Estimated by a model fitted to DFT

YRh2 (111) grown on WSe2 (0001) / estimated r2SCAN+rVV10 (remark: this method failed a lab check: work of separation) / ideal work of separation (W_sep): 1.4 J/m²